Task: estimate the ML-hybrid DFT (HSE06) result for Zn4ThN4 (Cmmm).
Answer: estimated band gap 1.27 eV

Task: estimate the ML-hybrid DFT (HSE06) result for Fe7Ni10Bi4Pt42 (Cmmm).
Answer: estimated band gap 0.00 eV

Task: estimate the ML-hybrid DFT (HSE06) result for MgAs2P2 (P41212).
Answer: estimated band gap 1.70 eV

Task: estimate the ML-hybrid DFT (HSE06) result for BaCa2O3 (Immm).
Answer: estimated band gap 4.06 eV